Estimates for ideal, clean interfaces

When Cmc21 MoP2(010) on Pm-3m CsPbF3(100) is calculated with ML-predicted r2SCAN+rVV10 (remark: this method failed a lab check: work of separation), the ideal work of separation is 0.44 J/m^2.

When YIr₂(110) deposited on Cu₃VSe₄(100) is calculated with ML-predicted r2SCAN+rVV10 (remark: this method failed a lab check: work of separation), the ideal work of separation is 1.93 J/m^2.

When P6/mmm MgB2(10-11) on P63/mmc Zr(10-11) is calculated with ML-predicted r2SCAN+rVV10, the ideal work of separation is 3.57 J/m^2.

We ran ML-predicted r2SCAN+rVV10 on TbZn(100) deposited on tetragonal ZrO₂(001) (remark: this method failed a lab check: work of separation) and found that its ideal work of separation is 2.69 J/m^2.

We ran ML-predicted r2SCAN+rVV10 on ScS(100) deposited on KNbO₃(100) (remark: this method failed a lab check: work of separation) and found that its ideal work of separation is 0.34 J/m^2.

When Pt(111) deposited on NiSb(0001) is calculated with ML-predicted r2SCAN+rVV10, the ideal work of separation is 3.85 J/m^2.

We ran ML-predicted r2SCAN+rVV10 on I4/mmm SnF4(001) on Pa-3 PtAs2(100) and found that its ideal work of separation is 0.38 J/m^2.

We ran ML-predicted r2SCAN+rVV10 on Ce(001) on Si3N4(10−10) (β-silicon nitride structure) (remark: this method failed its lab check) and found that its ideal work of separation is 2.56 J/m^2.

When SrS(100) deposited on CaWO₄(001) is calculated with ML-predicted r2SCAN+rVV10, the ideal work of separation is 0.44 J/m^2.

When Ag(111) on Ga-ended Ti2GaC(0001) (211 MAX structure) is calculated with ML-predicted r2SCAN+rVV10 (remark: this method has passed no lab check, and failed one on pairs that react), the ideal work of separation is 2.14 J/m^2.

We ran ML-predicted r2SCAN+rVV10 on the Ta₂O₅(100)/Zr(0001) interface (remark: this method failed a lab check: a work of adhesion's change between two substrates) and found that its ideal work of separation is 3.08 J/m^2.

We ran ML-predicted r2SCAN+rVV10 on the BaWO₄(101)/Ag(111) interface (remark: this method failed a lab check: a work of adhesion's change between two substrates) and found that its ideal work of separation is 0.45 J/m^2.

When P6/mmm FeSn(20-21) on Pm-3m ScRh3(110) is calculated with ML-predicted r2SCAN+rVV10, the ideal work of separation is 3.2 J/m^2.

We ran ML-predicted r2SCAN+rVV10 on the MoB₂(011̄2)/AgMg(110) interface (remark: this method has passed no lab check, and failed one on pairs that react) and found that its ideal work of separation is 2.51 J/m^2.

When the SrMoO₄(112)/CuAu(101) interface is calculated with ML-predicted r2SCAN+rVV10 (remark: this method failed a lab check: a work of adhesion's change between two substrates), the ideal work of separation is 0.68 J/m^2.

When Ra(110) deposited on LiGa(110) is calculated with ML-predicted r2SCAN+rVV10, the ideal work of separation is 1.07 J/m^2.

When Ni₃B(011) deposited on Ir₂Si(001) is calculated with ML-predicted r2SCAN+rVV10, the ideal work of separation is 4.82 J/m^2.

We ran ML-predicted r2SCAN+rVV10 on the WO₃(010)/Al(001) interface (remark: this method failed a lab check: a work of adhesion's change between two substrates) and found that its ideal work of separation is 1.6 J/m^2.

We ran ML-predicted r2SCAN+rVV10 on Al(100) deposited on MoC(101̄1) and found that its ideal work of separation is 3.45 J/m^2.

We ran ML-predicted r2SCAN+rVV10 on CuCl(111)A deposited on hexagonal ZnS(0001)A [4H polytype] and found that its ideal work of separation is 1.3 J/m^2.

When KCl(100) deposited on AgScO₂(011̄2) is calculated with ML-predicted r2SCAN+rVV10, the ideal work of separation is 0.45 J/m^2.

When the NiGe(011)/Pt₃Sn(111) interface is calculated with ML-predicted r2SCAN+rVV10 (remark: this method has passed no lab check, and failed one on pairs that react), the ideal work of separation is 2.59 J/m^2.

We ran ML-predicted r2SCAN+rVV10 on IrO₂(110) deposited on MgF₂(100) (remark: this method failed a lab check: work of separation) and found that its ideal work of separation is 0.78 J/m^2.

We ran ML-predicted r2SCAN+rVV10 on NiAs(101̄1) deposited on cubic HfO₂(111) (remark: this method failed a lab check: work of separation) and found that its ideal work of separation is 0.93 J/m^2.